README: all listed values are machine-learned estimates of what the stated method would give and should not be cited as calculations or measurements. Some random noise has been added.

The entry for the nearest-neighbour pair of Mn occupying one Ge site and substitutional Zn in Ge records the surrogate HSE06 complex binding energy (sum of the two neutral formation energies minus that of the neutral pair) as 0.1 eV.
For C on a host lattice site immediately neighbouring an interstitial Cl atom in Ge, surrogate HSE06 gives the neutral-state binding energy as about 0.5 eV.
For the Ru_i defect and an extra Pd atom between lattice sites in adjacent positions in the germanium lattice, the binding energy (neutral pair relative to its separate neutral parts, positive if bound) at the surrogate HSE06 level of theory is 1.29 eV.
Modelling germanium containing a single Ga atom replacing Ge and a single Ru interstitial as nearest neighbours with surrogate HSE06, one finds that the complex binding energy (sum of the two neutral formation energies minus that of the neutral pair) is 0.92 eV.
The surrogate HSE06 functional places the binding energy of the added interstitial for a single Ta interstitial trapped by a vacant site bordered by two As in substitutional positions in silicon (remark: all defects neutral) at 2.5 eV.
Turning to the Ni interstitial bound to a vacancy decorated with three Sn on adjacent substitutional sites in germanium (remark: all defects neutral), the surrogate HSE06 interstitial trapping energy amounts to 1.72 eV.
As for a vacant site bordered by one C and two Be in substitutional positions in Si (Fd-3m), the total complex binding energy (summed formation energies of the neutral constituents minus that of the neutral cluster) with surrogate HSE06 comes out at about 3.0 eV.
Entry for an interstitial C atom held at the Ga3V complex in germanium: surrogate HSE06 neutral-interstitial binding energy = about 5.6 eV.
Note that the surrogate HSE06 neutral complex binding energy for the Ge vacancy adjacent to one Al atom in place of a host Ge atom in SiGe, ordered as zinc blende (the real alloy is random) is 0.91 eV.
In the case of a single Y atom replacing Si and Nb occupying one Si site on neighbouring sites in SiGe (remark: all defects neutral), the defect-defect binding energy from surrogate HSE06 is 1.19 eV.
